ML estimates for materials that may not exist (not calculations):

Sn8PtCa2 (#123); ML-DFT (r2SCAN); Θ_D: 186 K
Ba3CoPt2Sr3 (#189); ML-DFT (r2SCAN); Θ_D: 146 K
ZrNi2BiO6 (#146); ML-r2SCAN+U; Θ_D: 446 K
SnAl7MgHf2Sr2 (#139); ML-DFT (r2SCAN); Θ_D: 352 K
Hf6Ge2B (#189); ML-DFT (r2SCAN); Θ_D: 353 K
Sr4In2Ge2S11 (C222); ML-r2SCAN+rVV10; Θ_D: 261 K
Cr3FeY2Ge4 (#164); ML-DFT (r2SCAN); Θ_D: 386 K
Rh5CaC (#123); ML-DFT (r2SCAN); Θ_D: 413 K